# Properties predicted by machine learning for materials that may not exist (not calculations)

We ran ML-r2SCAN meta-GGA on amorphous Zn49In31Ga20 oxide (remark: a learned potential made the glass) and found that its εs is 13.7.

When amorphous Zr33Si29Ta22Al16 oxide is calculated with ML-r2SCAN meta-GGA (remark: a learned potential made the glass), the εs is 12.0.

We ran ML-r2SCAN meta-GGA on melt-quenched amorphous Al0.53B0.27Si0.2O0.122N0.985 (remark: a learned potential made the glass) and found that its εs is 9.2.

When melt-quenched amorphous Si74B26 (at.%, ρ = 2.184 g/cm³) is calculated with ML-r2SCAN meta-GGA (remark: a learned potential made the glass), the εs is 18.8.

When melt-quenched amorphous W64H36 (at.%, ρ = 1.706 g/cm³) is calculated with ML-r2SCAN meta-GGA (remark: a learned potential made the glass), the εs is 15.1.

When melt-quenched amorphous Si28Te63Se9 (at.%) is calculated with ML-r2SCAN meta-GGA (remark: a learned potential made the glass), the εs is 11.3.

When melt-quenched amorphous (Ga2O3)0.468(GeO2)0.387(In2O3)0.145 is calculated with ML-r2SCAN meta-GGA (remark: a learned potential made the glass), the εs is 11.4.

We ran ML-r2SCAN meta-GGA on glassy Si-Ca-B-O-N (cation ratio Si:Ca:B = 89:6:5, N/(N+O) = 0.2) (remark: a learned potential made the glass) and found that its εs is 5.14.

When melt-quenched amorphous (HfO2)0.726(La2O3)0.146(Y2O3)0.07(Al2O3)0.057 is calculated with ML-r2SCAN meta-GGA (remark: a learned potential made the glass), the εs is 19.8.

We ran ML-r2SCAN meta-GGA on melt-quenched amorphous ZrO2–HfO2 (58 mol% ZrO2, 42 mol% HfO2) (remark: a learned potential made the glass) and found that its εs is 22.1.

When amorphous Sb44P24Zn23La9 oxide is calculated with ML-r2SCAN meta-GGA (remark: a learned potential made the glass), the εs is 12.9.

We ran ML-r2SCAN meta-GGA on amorphous Si73Ti27 oxide (remark: a learned potential made the glass) and found that its εs is 5.77.

We ran ML-r2SCAN meta-GGA on amorphous Si90Ba6Mg4 oxynitride with 37% N (remark: a learned potential made the glass) and found that its εs is 6.54.

When amorphous Nb58Hf22Y12Zr8 oxide is calculated with ML-r2SCAN meta-GGA (remark: a learned potential made the glass), the εs is 21.4.

We ran ML-r2SCAN meta-GGA on melt-quenched amorphous Ge21As15Se50S14 (at.%) (remark: a learned potential made the glass) and found that its εs is 8.4.

When amorphous Ga77Fe23 oxide is calculated with ML-r2SCAN meta-GGA (remark: a learned potential made the glass), the εs is 11.9.